Estimates for ideal, clean interfaces

ML-r2SCAN+rVV10 predicts that the K (110)/ferroelectric orthorhombic ZrO2 (110) interface (remark: this method failed a lab check: work of separation) has an interfacial work of separation of 0.67 J m-2.

ML-r2SCAN+rVV10 gives the CaIn2P2 (0001)/BeS (111)B interface an interfacial work of separation of 0.87 J m-2.

ML-r2SCAN+rVV10 predicts that the YCu5 (11-21)/NaI (100) interface (remark: this method failed a lab check: work of separation) has an interfacial work of separation of 0.63 J m-2.

ML-r2SCAN+rVV10 gives the Rb2CaH4 (001)/AlSb (100) interface an interfacial work of separation of 0.62 J m-2.

ML-r2SCAN+rVV10 gives P21/m ZrTe3(001) on Pnnm FeP2(101) (remark: this method failed a lab check: work of separation) an interfacial work of separation of 0.86 J m-2.

ML-r2SCAN+rVV10 predicts that Fm-3m InTe(100) on R-3m Ba3Nb2O8(0001) (remark: this method failed a lab check: work of separation) has an interfacial work of separation of 0.31 J m-2.

ML-r2SCAN+rVV10 gives the CoPt (001)/ScRh3 (110) interface an interfacial work of separation of 4.55 J m-2.

ML-r2SCAN+rVV10 predicts that the PtSi (100)/ilmenite-type CaSnO3 (01-12) interface (remark: this method failed a lab check: work of separation) has an interfacial work of separation of 1.7 J m-2.

ML-r2SCAN+rVV10 gives P4/nmm ZrSiS(001) on Fm-3m TaC(100) an interfacial work of separation of 0.83 J m-2.

ML-r2SCAN+rVV10 gives Fm-3m Co2MnSi(110) on C2/m Ga2O3(100) (remark: this method failed a lab check: work of separation) an interfacial work of separation of 0.93 J m-2.

ML-r2SCAN+rVV10 predicts that the RbLuS2 (0001)/RbHoSe2 (10-14) interface has an interfacial work of separation of 0.29 J m-2.

ML-r2SCAN+rVV10 gives the CuMnAs (100)/LuS (100) interface an interfacial work of separation of 1.58 J m-2.

ML-r2SCAN+rVV10 predicts that the Al (100)/KI (110) interface (remark: this method failed a lab check: work of separation) has an interfacial work of separation of 0.27 J m-2.

ML-r2SCAN+rVV10 gives the HfW2 (111)/TiAl3 (001) interface an interfacial work of separation of 4.99 J m-2.

ML-r2SCAN+rVV10 gives Pn-3m Cu2O(110) on Fm-3m CaSe(100) an interfacial work of separation of 1.21 J m-2.

ML-r2SCAN+rVV10 predicts that the Mn2Au (001)/tetragonal BaTiO3 (100) interface (remark: this method failed a lab check: work of separation) has an interfacial work of separation of 2 J m-2.

ML-r2SCAN+rVV10 predicts that Fm-3m NdSe(100) on P-6m2 NbN(10-11) has an interfacial work of separation of 2.07 J m-2.

ML-r2SCAN+rVV10 predicts that P63/mmc Dy(0001) on Fm-3m CoSi2(111) has an interfacial work of separation of 3.89 J m-2.

ML-r2SCAN+rVV10 predicts that a film of Zr (0001) on B-terminated ScB2 (0001) (aluminium diboride structure) (remark: this method has passed no lab check, and failed one on pairs that react) has an interfacial work of separation of 7.86 J m-2.

ML-r2SCAN+rVV10 predicts that the LuRh2 (111)/ThTe (111) interface has an interfacial work of separation of 4.26 J m-2.

ML-r2SCAN+rVV10 gives the AcH2 (110)/monoclinic Al2O3 (100) interface (remark: this method failed a lab check: work of separation) an interfacial work of separation of 0.8 J m-2.

ML-r2SCAN+rVV10 predicts that the Ta2N (0001)/YRh2 (111) interface has an interfacial work of separation of 4.12 J m-2.

ML-r2SCAN+rVV10 gives the NbTe4 (100)/MgAg (110) interface an interfacial work of separation of 1.02 J m-2.

ML-r2SCAN+rVV10 predicts that the YPd3 (110)/LaYO3 (110) interface (remark: this method failed a lab check: work of separation) has an interfacial work of separation of 1.6 J m-2.

ML-r2SCAN+rVV10 predicts that the hexagonal La (0001)/TlBiTe2 (0001) interface (remark: this method failed a lab check: work of separation) has an interfacial work of separation of 1.47 J m-2.

ML-r2SCAN+rVV10 gives Fm-3m PtIn2(110) on Cmc21 Ag2GeS3(100) (remark: this method failed a lab check: work of separation) an interfacial work of separation of 0.79 J m-2.

ML-r2SCAN+rVV10 predicts that the LaRh (001)/BaO (100) interface (remark: this method failed a lab check: work of separation) has an interfacial work of separation of 0.91 J m-2.

ML-r2SCAN+rVV10 gives the monoclinic MoO2 (100)/SnO2 (101) interface (remark: this method failed a lab check: work of separation) an interfacial work of separation of 3.68 J m-2.

ML-r2SCAN+rVV10 gives Fd-3m ZnAl2O4(100) on I4/mmm Sr2TiO4(001) an interfacial work of separation of 1.8 J m-2.

ML-r2SCAN+rVV10 gives the Fe (100)/Ac (100) interface an interfacial work of separation of 2.55 J m-2.

ML-r2SCAN+rVV10 gives the CuTe (001)/ZnF2 (110) interface (remark: this method failed a lab check: work of separation) an interfacial work of separation of 0.27 J m-2.

ML-r2SCAN+rVV10 gives a film of Pb (111) on B-terminated HfB2 (0001) (aluminium diboride structure) (remark: this method has passed no lab check, and failed one on pairs that react) an interfacial work of separation of 2.17 J m-2.